Q: What does an ML model of a dielectric-dependent hybrid + SOC give for the CaSnO₃–Ca₀.₅Sr₀.₅SnO₃ heterointerface, coherently strained to (001)-oriented KTa₀.₅Nb₀.₅O₃ (remark: this method failed a lab check)?
A: The barrier height for electrons going from CaSnO₃ to Sr₀.₅Ca₀.₅SnO₃ is -0.10 eV.

Q: What does ML-r2SCAN give for Ga₂O₈SbTa (space group No. 176) (temperature: 300)?
A: The isotopically pure average lattice thermal conductivity at 300 K (r2SCAN, BTE) is 12.7 W/(m·K).

Q: What does ML-r2SCAN give for crystalline Ru₃Cr/HfO₂ (remark: a learned potential made the glass; this method failed a lab check)?
A: The Φ_m,eff is 4.37 eV.

Q: What does ML-r2SCAN give for an isolated Al impurity in fcc gallium?
A: The impurity solution energy relative to its pure element is 0.20 eV.